Estimated by a model fitted to DFT

rutile SnO2, Hf on the Sn sublattice and B at a site normally held by Sn side by side
functional: surrogate HSE06
remark: shallow levels aren't counted
transition level above valence band (+1/0): 0.57 eV

InGaZnO4 [P2/m], one Fe atom in an interstitial position adjacent to Be substituting for Zn, an ordered alloy
functional: ML-estimated HSE06
remark: shallow levels aren't counted
ε(+1/0) above the valence band maximum: 2.95 eV

2H-WSe2, oxygen substituting for selenium beside a carbon atom occupying a tungsten site
functional: estimated HSE06
remark: shallow levels aren't counted
transition level above valence band (0/-1): 0.54 eV

wurtzite AlN [P63mc], nearest-neighbour configuration of a single Zr atom replacing Al and one Sn atom in place of a host Al atom
functional: ML-estimated HSE06
remark: shallow levels aren't counted
thermodynamic charge transition level (+2/0) from the valence band: 3.65 eV

bixbyite In2O3, Be_i interstitial beside Zn substituting for In
functional: surrogate HSE06
remark: shallow levels aren't counted
+2/+1 level, VBM-referenced: 0.04 eV

cubic Sc2O3, B on Sc's site next to In on Sc's site
functional: ML-predicted HSE06
remark: shallow levels aren't counted
(-2/-3) level measured from the valence band maximum: 5.55 eV

monoclinic ZrO2 [P21/c], As on Zr's site next to interstitial F
functional: ML-estimated HSE06
remark: shallow levels aren't counted
transition level for -2/-4 relative to the VBM: 4.77 eV

4H-SiC, B occupying one C site as a nearest neighbour of Ga at a site normally held by C
functional: ML-predicted HSE06
remark: shallow levels aren't counted
ε(0/-1) − E_V: 1.4 eV

hexagonal La2O3 [P-3m1], Al on the La sublattice in the first coordination shell of one C atom in place of a host O atom
functional: ML-estimated HSE06
remark: shallow levels aren't counted
transition level above valence band (+4/+2): 3.03 eV

Hf0.5Zr0.5O2 in hafnia's polar orthorhombic form, with Hf and Zr in alternate (001) planes, single Ta atom replacing Zr as a nearest neighbour of the C_Hf substitutional defect
functional: ML-predicted HSE06
remark: shallow levels aren't counted
energy of the +3/+2 transition above the valence band top: 0.59 eV

beta-gallium oxide [C2/m, No. 12], Al-for-Ga substitution paired with a vanadium interstitial defect
functional: ML-HSE06
remark: shallow levels aren't counted
transition level above valence band (+2/+1): 3.2 eV

hexagonal GaN, extra, interstitial oxygen atom beside potassium substituting for gallium
functional: ML-predicted HSE06
remark: shallow levels aren't counted
location of ε(0/-1) above the valence band edge: 1.23 eV

zircon, ZrSiO4, Cu on the Si sublattice paired with one Zn atom in place of a host Zr atom at nearest-neighbour distance
functional: estimated HSE06
remark: shallow levels aren't counted
E(-3/-4) − E_VBM: 3.01 eV

ferroelectric orthorhombic HfO2, Ni on Hf's site next to Zr on Hf's site
functional: surrogate HSE06
remark: shallow levels aren't counted
thermodynamic +1/0 level above the valence band: 0.77 eV

cubic GaAs, one S atom in place of a host As atom directly beside F at a site normally held by As
functional: surrogate HSE06
remark: shallow levels aren't counted
+1/-1 charge-state transition energy above the VBM: 1.03 eV

CaF2 [Fm-3m], Mn on Ca's site next to Si on Ca's site
functional: ML-predicted HSE06
remark: shallow levels aren't counted
transition level above valence band (0/-1): 6.76 eV